This document contains no calculations or measurements, only machine-learned estimates of what each named method would give. Some random noise has been added.

With surrogate DFT-r2SCAN, the segregation energy (minimum dopant energy over interface sites minus its energy within the semiconductor) for an interface between HfGe (FeB type) and Si(001) containing germanium substituting for Si (remark: an idealized interface) is -0.4 eV.
For reference, the surrogate DFT-HSE06 binding energy of the added interstitial for diamond cubic silicon containing an interstitial sulfur atom attached to a vacancy with three B on neighbouring lattice sites (remark: all defects neutral) is 5.51 eV.
For reference, the surrogate DFT-r2SCAN interfacial segregation energy (energy at the preferred interface site, taking the semiconductor interior as zero) for the Te_Si substitutional defect sitting between the Pd5In3 film and the Si(111) surface (remark: an idealized interface) is -1.7 eV.
In the case of the complex formed when the titanium interstitial joins a dopant-vacancy complex of composition Sn4V in diamond cubic Si (Fd-3m) (remark: all defects neutral), the stepwise interstitial binding energy from surrogate DFT-HSE06 is about 1.6 eV.
For the Pd_i defect at the junction of NbN and Si(001) (remark: an idealized interface), the interface segregation energy expected from surrogate DFT-r2SCAN is -1.2 eV.
Entry for the complex formed when the niobium interstitial joins a vacancy decorated with three As on adjacent substitutional sites in diamond-cubic Ge (Fd-3m): surrogate DFT-HSE06 attachment energy (one extra neutral interstitial joining a neutral cluster, positive if bound) = 2.2 eV.
Within the surrogate r²SCAN+rVV10 approximation, the work of separation for the Pd(001)/β-silicon nitride-structured Si3N4(0001) interface after the addition of sulfur at a dose of 4.0e14 cm^-2 (remark: this method failed its lab check) takes the value about 1.0 J/m².
